This document contains no calculations or measurements, only machine-learned estimates of what each named method would give. Some random noise has been added.

System: Sr(001) bonded to litharge-type SnO(001) with 1.50 ML of B in between (remark: not checked against measurements); functional: ML-predicted r2SCAN; work of separation after relaxation: 0.4 J/m².
The ML-predicted r2SCAN result for the interfacial work of separation of Rh(111) bonded to O-ended delafossite-type PtCoO2(0001) with Cl impurities at 4.2e14 cm⁻² in between (remark: not checked against measurements) is 0.0 J/m².
Applied to Ca(111) on bixbyite-type Sc2O3(110) with Al at an areal density of 12.5 nm^-2 where the two meet (remark: this method failed a lab check: a work of adhesion's change between two substrates), ML-predicted r2SCAN+rVV10 gives the relaxed separation energy per unit area as about 1.6 J/m².
The ML-predicted r2SCAN data give the impurity-modified work of separation for an interface holding 6.7e14 O atoms per square centimetre between In(101) and Nb-ended aluminium diboride-type NbB2(0001) (remark: not checked against measurements) as 0.9 J/m².
Method: ML-predicted r2SCAN+rVV10; property: interfacial work of separation (both surfaces relaxed, impurity retained by the one that binds it more strongly); structure: Cu(001) on MoB(112) (α-MoB structure) with Cl at a coverage of 1/2 ML where the two meet (remark: this method has passed no lab check, and failed one on pairs that react); value: 1.3 J/m².
System: the Na(110)-on-SrF2(111) (fluorite structure) interface carrying 7.0 atoms of O per square nanometre (remark: this method failed a lab check: a work of adhesion's change between two substrates); functional: ML-predicted r2SCAN+rVV10; relaxed adhesion energy (work per area to split the interface, minimized over which surface keeps the impurity): about 0.48 J/m².
Note on the Zn(0001)-on-β-YF3-type YF3(010) interface carrying 3.6e14 S atoms per square centimetre (remark: not checked against measurements): relaxed interfacial work of separation with ML-predicted r2SCAN is 0.0 J/m².
In the case of La(111)/TaB(111) (CrB structure) with Cl at 8.8 atoms per nm² between film and substrate (remark: this method has passed no lab check, and failed one on pairs that react), the work of separation after relaxation from ML-predicted r2SCAN+rVV10 is about 1.1 J/m2.
